Calculated results with some random noise added

1. zincblende SiGe, V_Ge–B_Si pair, an ordered alloy: approximate hybrid DFT (HSE06) (remark: B_Si–v_Ge(+1) can rearrange into a lower defect; B_Si–v_Ge(0) can rearrange into a lower defect; at or just beyond a band edge in HSE06) donor level (1+/0) above E_v -0.29 eV
2. bixbyite yttrium(III) oxide, Hf_Y–Hf_Y pair: approximate hybrid DFT (HSE06) acceptor level (0/1-) above E_v 5.5 eV